AcAuTe2 (No. 10) was studied in ML-r2SCAN, where its shear elastic modulus equals 16 GPa.
Y4MnCoMo2W4O22 (No. 13) was studied in ML-r²SCAN+U, where its effective mass of electrons equals 8 m_0.
the Li2Se (111)/Ge2Sb2Te5 (0001) interface was studied in ML-r²SCAN+rVV10 with HSE06 band edges, where its barrier height for holes going from Li2Se to Ge2Sb2Te5 equals -0.4 eV.
Within ML-r2SCAN, the (221) surface plane of Y2HfSi2 (No. 127) is found to have a WF of 3.5 eV.
Ga (010) in contact with HfGeO4 (112) was studied in ML-r²SCAN+rVV10 with HSE06 band edges, where its n-SBH equals 2.5 eV.
the a-Hf0.7Al0.3O1.85/GaN interface was studied in ML-r²SCAN with hybrid band edges (remark: a learned potential made the glass; this method failed a lab check), where its conduction band offset (barrier for electrons) equals 2.1 eV.
The point defect F_Te in Ag2ZrTe3 (No. 12) was studied in ML-HSE06 (remark: further charges may be stable), where its E(+1/0) - E_VBM equals 0.7 eV.
Within ML-r2SCAN, ordered Ba2Sn0.5Ge0.5 (No. 15) is found to have an estimated energy gap of 0.0 eV.
Zr3Te (100) grown on cubic HfO2 (110) was studied in ML-r²SCAN+rVV10 (remark: this method failed a lab check), where its ideal work of separation (W_sep) equals 2.1 J m-2.
Within ML-r2SCAN, BiCrO3 (No. 146) (at 300 K) is found to have a lattice thermal conductivity κ_pure of isotopically pure material of 6 W/(m·K).
Al2NiPd2Pt4 (No. 9) was studied in ML-r2SCAN, where its intraband plasma frequency equals 3.5 eV.
Fm-3m Al(100) on Fm-3m CaO(100) was studied in ML-r²SCAN+rVV10 with HSE06 band edges (remark: this method failed a lab check), where its n-SBH equals 1.7 eV.